Note: every value here is a machine-learned estimate of the named method's result; none was calculated or measured. Some random noise has been added.

Our ML-estimated HSE06 estimate of the association energy for neutral defects (positive means attraction) for the sulfur-aluminum pair (S_N–Alᵢ) in zinc-blende BN is 0.4 eV.
In the ML-estimated r2SCAN description of the Ta interstitial in the interfacial region of PtGe/Si(001) (remark: an idealized interface), the solute segregation energy (energy with the dopant at its preferred interface site less that with it in the semiconductor) is -1.8 eV.
The interstitial trapping energy obtained with ML-estimated HSE06 for a cluster of four Mg substituted next to a vacancy in Ge (germanium) after capturing the Cl_i defect (remark: all defects neutral) is about 5.6 eV.
Next is the Si_{F}–V_{F} center in fluorite calcium fluoride, where ML-estimated HSE06 puts the pairing energy (neutral defects, positive if bound) at 2.4 eV.
In ML-estimated r2SCAN, the minimum segregation energy (interface minus semiconductor interior, at the most favourable site) associated with the S_i defect at the Ge(111) face beneath a layer of Y₅Ge₃ (Mn5Si3 type) (remark: an idealized interface) is -5.7 eV.
Note that the ML-estimated r2SCAN+rVV10 interfacial work of separation for the Ru(0001)/B-ended aluminium diboride-structured ZrB₂(0001) boundary decorated with O at 0.85 monolayer coverage (remark: this method has passed no lab check, and failed one on pairs that react) is 0.86 J/m^2.
Within ML-estimated r2SCAN+rVV10, the relaxed work of adhesion for CuZn(110) bonded to wurtzite-structured GaN(10-10) with 6.1 atoms/nm² of C in between (remark: this method failed its lab check) comes to about 1.52 J/m^2.
For Au(001) deposited over 13.8 atoms of O per square nanometre on In₂O₃(110) (bixbyite type) (remark: this method failed a lab check: a work of adhesion's change between two substrates), ML-estimated r2SCAN+rVV10 gives the interfacial work of separation as 0.8 J/m^2.
The predicted binding energy of the complex (neutral pair from neutral constituents, positive = bound) for N on O's site next to interstitial Au in β-Ga2O3 (C2/m), using ML-estimated HSE06, is 1.0 eV.
The predicted interfacial segregation energy (energy at the preferred interface site, taking the semiconductor interior as zero) for the HfGe/Si(111) interface with an extra vanadium atom between lattice sites (remark: an idealized interface), using ML-estimated r2SCAN, is -3.2 eV.
In this work, the association energy for neutral pair from neutral constituents (positive means attraction) for a defect pair of a strontium atom occupying a silicon lattice site and a zirconium atom occupying a silicon lattice site ($\mathrm{Sr_{Si}}$–$\mathrm{Zr_{Si}}$) in zinc-blende Si$_{0.5}$Ge$_{0.5}$ (an ordered alloy) at the ML-estimated HSE06 level is about 1.2 eV.
Property: segregation energy per dopant atom; system: the B interstitial at the interface of Si(110) with an overlayer of Mo (remark: an idealized interface); ML-estimated r2SCAN value: -3.73 eV.
Evaluating the segregation energy for interstitial Hf sitting between the VN (rock salt) film and the Si(001) surface (remark: an idealized interface) with ML-estimated r2SCAN gives -3.4 eV.
At the ML-estimated HSE06 level, the pair binding energy (energy cost of separating the pair) for neutral defects for the V_Ce–Cl_i center in ceria (cerium dioxide) (Fm-3m) is 2.5 eV.
